Estimates for ideal, clean interfaces

ML-estimated r2SCAN+rVV10 run on P6/mmm NbAu2(11-20) on I4/mmm In(001) finished: work of separation per unit area = 2.36 J/m²
ML-estimated r2SCAN+rVV10 run on F-43m GaSb(110)/Fm-3m Cs2GeF6(111) interface finished: work of separation per unit area = 0.16 J/m²
ML-estimated r2SCAN+rVV10 run on R-3m PtCoO2(01-12) on Cmcm ZrGe2(021) finished: work of separation per unit area = 1.95 J/m²
ML-estimated r2SCAN+rVV10 run on P-31m Ta2N(10-10)/Pm-3n Nb3Pt(100) interface finished: work of separation per unit area = 5.38 J/m²
ML-estimated r2SCAN+rVV10 run on Ccce AuSn4(010) on P4/mmm MnPt(001) finished: work of separation per unit area = 2.75 J/m²
ML-estimated r2SCAN+rVV10 run on I41/amd Mo2N(001)/Fm-3m Pd(111) interface finished: work of separation per unit area = 3.86 J/m²
ML-estimated r2SCAN+rVV10 run on I4/mmm NbGa3(001)/P21/c LaTaO4(100) interface (remark: this method failed a lab check: work of separation) finished: work of separation per unit area = 1.03 J/m²
ML-estimated r2SCAN+rVV10 run on Pm-3m PdCu3(100) on P-421m BaSe3(100) (remark: this method failed a lab check: work of separation) finished: work of separation per unit area = 1.85 J/m²
ML-estimated r2SCAN+rVV10 run on Cmcm BaPd(010)/Immm RbO(001) interface (remark: this method failed a lab check: work of separation) finished: work of separation per unit area = 0.18 J/m²
ML-estimated r2SCAN+rVV10 run on R-3m Pt3Te4(0001) on P213 PtAl(110) finished: work of separation per unit area = 1.38 J/m²
ML-estimated r2SCAN+rVV10 run on I4/mcm Co2B(110)/P63/mmc Zn(0001) interface finished: work of separation per unit area = 3.54 J/m²
ML-estimated r2SCAN+rVV10 run on P63/mmc Mg(0001)/P6/mmm ThNi2(0001) interface finished: work of separation per unit area = 2.86 J/m²
ML-estimated r2SCAN+rVV10 run on P6/mmm LaGa2(10-12)/P-43m Cu3TaTe4(110) interface (remark: this method failed a lab check: work of separation) finished: work of separation per unit area = 1.34 J/m²
ML-estimated r2SCAN+rVV10 run on Cmc21 HfGeTe4(010)/Immm Sr2PdO3(001) interface finished: work of separation per unit area = 0.33 J/m²
ML-estimated r2SCAN+rVV10 run on Pnma PtSi(011) on Fm-3m Fe3Al(110) finished: work of separation per unit area = 3.12 J/m²
ML-estimated r2SCAN+rVV10 run on P-3m1 Ni2In3(01-11)/Fm-3m SrS(100) interface (remark: this method failed a lab check: work of separation) finished: work of separation per unit area = 0.61 J/m²
ML-estimated r2SCAN+rVV10 run on Fm-3m VN(100)/Im-3m Ta(100) interface finished: work of separation per unit area = 3.87 J/m²
ML-estimated r2SCAN+rVV10 run on Fm-3m Cu(100)/R-3m BaTiF6(01-12) interface (remark: this method failed a lab check: work of separation) finished: work of separation per unit area = 0.47 J/m²
ML-estimated r2SCAN+rVV10 run on Pnma ThS2(011)/P2/c MgWO4(110) interface finished: work of separation per unit area = 1.07 J/m²
ML-estimated r2SCAN+rVV10 run on P63/m Si3N4(10-10)/P21/c LaTaO4(001) interface finished: work of separation per unit area = 2.75 J/m²
ML-estimated r2SCAN+rVV10 run on Pm-3m YbIn(110)/Pm-3m PrHg(110) interface finished: work of separation per unit area = 1.97 J/m²
ML-estimated r2SCAN+rVV10 run on P41212 SiO2(101) on P-3m1 MgO2H2(0001) finished: work of separation per unit area = 0.77 J/m²
ML-estimated r2SCAN+rVV10 run on P63/mmc AuSn(0001) on P-62m Pd2Si(0001) finished: work of separation per unit area = 2.4 J/m²
ML-estimated r2SCAN+rVV10 run on film of Sc(0001) on BaO-terminated BaSnO3(001) (cubic perovskite type) (remark: this method failed a lab check: a work of adhesion's change between two substrates) finished: interface separation energy = 1.5 J/m²